{"formula": "Ag3CaP7", "sg": "P-4", "case": "(101) surface, from the bulk band edges", "xc": "ML-hybrid DFT (HSE06)", "EA [eV]": 3.4}
{"formula": "orthorhombic BaCeCuSe₂Te", "sg": "#63", "case": "(001) facet, from the bulk band edges", "xc": "ML-DFT (r2SCAN)", "EA [eV]": 3.2}
{"formula": "orthorhombic Pb₆CdTeO₁₀", "sg": "#20", "case": "(110) facet, from the bulk band edges", "xc": "ML-hybrid DFT (HSE06)", "EA [eV]": 2.7}
{"formula": "tetragonal CuEu₂InS₄", "sg": "#121", "case": "(110) facet, from the bulk band edges", "xc": "ML-hybrid DFT (HSE06)", "EA [eV]": 2.7}
{"formula": "RbLa2CuSe4", "sg": "Cmcm", "case": "(010) surface, from the bulk band edges", "xc": "ML-r2SCAN+rVV10", "EA [eV]": 1.9}
{"formula": "ZnBe5N4", "sg": "Pmmn", "case": "(001) surface, from the bulk band edges", "xc": "ML-hybrid DFT (HSE06)", "EA [eV]": 0.7}
{"formula": "orthorhombic Cu₂MgCl₆", "sg": "#64", "case": "(001) facet, from the bulk band edges", "xc": "ML-hybrid DFT (HSE06)", "EA [eV]": 5.5}
{"formula": "tetragonal HgMnGa₄Se₈", "sg": "#81", "case": "(112) facet, from the bulk band edges", "xc": "ML-r2SCAN+rVV10", "EA [eV]": 4.7}